Surrogate-model predictions

[estimated HSE06 hybrid DFT] baddeleyite-type hafnium dioxide, defect pair of an indium-for-hafnium substitution and a boron-for-hafnium substitution: binding energy Eb (> 0 is attractive) for neutral pair from neutral constituents = 1.3 eV